Machine-learning estimates for real and hypothetical materials (not first-principles results)

Q: What does ML-r2SCAN and HSE06 give for trigonal CaAg2Te2 [No. 164]?
A: The ε_∞ is 7.56.